Approximate values from a learned model (not first-principles results).

compound & symmetry & case & theory & energy to exchange two nearby atoms [eV] \\
\hline
GdAl$_2$O$_4$Br & P4/mmm, no. 123 & aluminum–gadolinium anti-site defect pair, charge: 0 & ML-DFT-r2SCAN & 4.35 \\
AgMg2GaS4 & I-42m & Ag and Mg on each other's sites, charge: 0 & ML-DFT-r2SCAN & 0.52 \\
GaP & F-43m & Ga and P on each other's sites, charge: 0 & ML-DFT-r2SCAN & 3.12 \\
Ru-Al-Ga compound RuAlGa$_2$ & Cmcm, no. 63 & gallium–aluminum anti-site defect pair, charge: 0 & ML-DFT-r2SCAN & 0.21 \\
barium magnesium vanadium fluoride (BaMgVF$_6$) & P$\bar{3}$1c, no. 163 & barium–vanadium anti-site defect pair, charge: 0 & ML-r2SCAN+U & 2.98 \\
hafnium tantalum aluminum germanide (Hf$_2$TaAl$_2$Ge$_6$) & P$\bar{3}$m1, no. 164 & aluminum–germanium anti-site defect pair, charge: 0 & ML-DFT-r2SCAN & 0.48 \\
lithium molybdenum nitride (Li$_6$MoN$_4$) & P4$_2$/nmc, no. 137 & lithium–molybdenum anti-site defect pair, charge: 0 & ML-DFT-r2SCAN & 4.03 \\
Ta12P7 & P-6 & P and Ta on each other's sites, charge: 0 & ML-DFT-r2SCAN & 3.84 \\
Sr9Cu2Ca4O14 & C2/m & Cu and Ca on each other's sites, charge: 0 & ML-DFT-r2SCAN & 1.99 \\
Mg-Cu-Ag compound Mg$_4$CuAg & I422, no. 97 & copper–magnesium anti-site defect pair, charge: 0 & ML-DFT-r2SCAN & 0.65 \\
Co$_2$Mo$_2$RhW$_4$S$_{12}$ & Pm, no. 6 & cobalt–tungsten anti-site defect pair, charge: 0 & ML-DFT-r2SCAN & 2.49 \\
barium manganese oxide (Ba$_5$Mn$_5$O$_{13}$) & P4/m, no. 83 & manganese–barium anti-site defect pair, charge: 0 & ML-r2SCAN+U & 4.47 \\